Rough figures, taken from calculations and perturbed at random.

The transition level below conduction band (+2/0) for a fluorine–silicon defect pair (F_i–Si_Hf) in baddeleyite-type hafnium dioxide (remark: Si_Hf–F_i(+2) can rearrange into a lower defect; the host may rearrange around Si_Hf–F_i(0); Si_Hf–F_i can rearrange into a lower defect; the host may rearrange around Si_Hf–F_i(+2)), according to approximate HSE06, is 5.47 eV.
With the approximate HSE06 functional, the transition level below conduction band (-1/-2) for a vacancy–lithium defect pair (v_Mg–Li_Mg) in rock-salt magnesia works out to 5.10 eV.
Property: transition level below conduction band (0/-2); system: a hydrogen–boron defect pair (H_i–B_Mg) in rock-salt magnesia (remark: at or just beyond a band edge in HSE06); approximate PBE0 value: about 0.2 eV.
According to approximate HSE06, the transition level below conduction band (-1/-2) for F on O's site next to Zr on Y's site in cubic Y2O3 (Ia-3) equals about 0.13 eV.
Result for a hydrogen–zinc defect pair (H_i–Zn_Ga) in 3C-gallium(III) phosphide, approximate HSE06 level, transition level below conduction band (0/-2): about 0.33 eV.
System: a lanthanum–germanium defect pair (La_Zr–Ge_Zr) in monoclinic zirconium oxide (P21/c, No. 14); functional: approximate HSE06; transition level below conduction band (0/-1): 4.26 eV.
Approximate HSE06 transition level below conduction band (-4/-5) for Sr on Hf's site next to Ta on Hf's site in HfO2 (Pca21) (remark: some electrons of Sr_Hf–Ta_Hf(-4) may be the host's own; some electrons of Sr_Hf–Ta_Hf(-5) may be the host's own; Sr_Hf–Ta_Hf(-5) may not be converged): about 0.3 eV.
In the case of a vacancy–magnesium defect pair (v_Sc–Mg_Sc) in cubic scandium(III) oxide (Ia-3, No. 206), the transition level below conduction band (0/-1) from approximate HSE06 is 5.00 eV.
The predicted transition level below conduction band (-1/-2) for Al on Sc's site next to a vacancy of O in cubic Sc2O3 (Ia-3) (remark: at or just beyond a band edge in HSE06), using approximate PBE0, is 0.5 eV.
Modelling B on C's site next to S on C's site in 4H-SiC (P63mc) with approximate HSE06, one finds that the transition level below conduction band (0/-1) is 0.39 eV.
Within approximate HSE06, the transition level below conduction band (+1/0) for a scandium–lanthanum defect pair (Sc_Hf–La_Hf) in monoclinic hafnium dioxide (remark: the host may rearrange around La_Hf–Sc_Hf(+1); a lower state of La_Hf–Sc_Hf(+1) may be missing; the host may rearrange around La_Hf–Sc_Hf(0)) comes to about 5.00 eV.
If approximate PBE0 is used for a vacancy–germanium defect pair (v_O–Ge_Ga) in monoclinic gallia (remark: at or just beyond a band edge in HSE06), the resulting transition level below conduction band (+1/-1) is about 0.58 eV.
In approximate HSE06, the transition level below conduction band (-1/-2) associated with W vacancy in 2H-WSe2 (P63/mmc) is about 0.80 eV.
For a system consisting of Al on Si's site in Si2N2O (Cmc21), the approximate HSE06 transition level below conduction band (0/-1) is 5.6 eV.
Next is a vacancy–vacancy defect pair (v_O–v_Hf) in ordered Hf0.5Zr0.5O2 (Pc, No. 7, alloy with ordered site occupancy) (remark: the host may rearrange around v_Hf–v_O(+1); the host may rearrange around v_Hf–v_O(0)), where approximate HSE06 puts the transition level below conduction band (+1/0) at 3.7 eV.
For Mg on Hf's site next to W on Hf's site in HfZrO4 (Pc, an ordered alloy), the transition level below conduction band (-1/-2) at the approximate HSE06 level of theory is 1.40 eV.
